Approximate values: calculated results with some random noise added.

Property: segregation energy (from the interior of In0.5Al0.5As); system: Te in place of As at the interface of In0.5Al0.5As on In0.5Ga0.5As(001) (0.72×10¹⁴ per cm²); approximate r²SCAN value: -0.3 eV.
The approximate HSE segregation energy (from the interior of Si) for P in place of Ge or Si at the interface of Ge on Si(111) (1.95×10¹⁴ per cm²) is about 0.04 eV.
The short answer is that the approximate HSE segregation energy (from the interior of Ge) for Mg substituting for Ge or Si at the Ge/Si(110) heterointerface (1.59×10¹⁴/cm²) is 0.0 eV.
What does approximate r²SCAN give for the segregation energy (from the interior of Ge) of Be in place of Ge at the interface of GaAs on Ge(001) (0.78×10¹⁴ per cm²)? -0.69 eV.
The segregation energy (from the interior of Si) that approximate HSE assigns to O as an interstitial at the interface of GaP on Si(001) (1.69×10¹⁴ per cm²) is -0.25 eV.
This section concerns Ge on (001)-oriented Si<sub>0.25</sub>Ge<sub>0.75</sub> with B occupying Ge or Si lattice sites at the interface (1.59×10¹⁴/cm²) (remark: the alloy is an ordered stand-in), whose segregation energy (from the interior of Ge) in approximate r²SCAN is -0.02 eV.
Note that the approximate r²SCAN segregation energy (from the interior of Al0.25Ga0.75As) for the Al<sub>0.25</sub>Ga<sub>0.75</sub>As/GaAs(001) heterojunction with an interfacial H interstitial (1.56×10¹⁴/cm²) is about 0.0 eV.
Turning to Sb substituting for Ge or Si at the Ge/Si(110) heterointerface (1.59×10¹⁴/cm²), the approximate HSE segregation energy (from the interior of Ge) amounts to 0.1 eV.
With approximate r²SCAN, the segregation energy (from the interior of AlAs) for C replacing As at the interface between AlAs and the GaAs(001) substrate (0.78×10¹⁴/cm²) is about -0.15 eV.
